Estimates for ideal, clean interfaces

When Bi(0001) on TaC(001) (rock salt structure) is calculated with ML-estimated r²SCAN+rVV10 (remark: this method has passed no lab check, and failed one on pairs that react), the work of separation is 0.8 J/m^2.